Estimates for ideal, clean interfaces

{"compound": "Ti(0001)/HfTe₂(0001) junction", "method": "estimated r2SCAN+rVV10", "work of separation [J/m²]": 1.7}
{"compound": "B-terminated ReB₂(0001) covered by CuPd(110)", "method": "estimated r2SCAN+rVV10", "remark": "this method has passed no lab check, and failed one on pairs that react", "work of separation [J/m²]": 3}
{"compound": "TiAl(101)/HoS(100) junction", "method": "estimated r2SCAN+rVV10", "work of separation [J/m²]": 1.7}
{"compound": "Cmcm ScSi(010) on P63/mmc SrCuAs(10-10)", "method": "estimated r2SCAN+rVV10", "remark": "this method failed a lab check: work of separation", "work of separation [J/m²]": 1.4}
{"compound": "Fd-3m LaRh2(111) on Fd-3m LuIr2(111)", "method": "estimated r2SCAN+rVV10", "work of separation [J/m²]": 4}
{"compound": "Fm-3m LaS(100) on R32 Ni3Se2(01-12)", "method": "estimated r2SCAN+rVV10", "work of separation [J/m²]": 1.3}
{"compound": "TaC(100)/NbRu(101) junction", "method": "estimated r2SCAN+rVV10", "work of separation [J/m²]": 3.6}
{"compound": "Ti₃AlN(100)/GaAs(100) junction", "method": "estimated r2SCAN+rVV10", "remark": "this method failed a lab check: work of separation", "work of separation [J/m²]": 2.9}